gallium trifluoride [No. 227] | ML-r2SCAN | electronic permittivity 2.01